Estimated by a model fitted to DFT

3C-silicon carbide, silicon-vacancy-assisted migration of silicon-site hafnium, -1 charge state
functional: ML-estimated HSE06
migration barrier: 4.43 eV